Estimates for ideal, clean interfaces

When B2 NdHg(110) with an orthorhombic PdGe(111) overlayer is calculated with surrogate r²SCAN+rVV10, the work of separation is 2.34 J m⁻².

When cubic BaSnO3(110) with an orthorhombic LaRh(010) overlayer is calculated with surrogate r²SCAN+rVV10 (remark: this method failed a lab check: work of separation), the work of separation is 1.85 J m⁻².